Task: estimate the ML-HSE06 with spin–orbit coupling result for In0.0625Ga0.9375As0.5625Sb0.4375/In0.375Al0.625As0.6875Sb0.3125 on a (001) InP substrate (remark: this method failed a lab check).
Answer: ΔE_c (second layer relative to the first layer) 0.4 eV

Task: estimate the ML-r²SCAN+rVV10 result for C15H12S4 in P21212.
Answer: effective mass of electrons 5 m0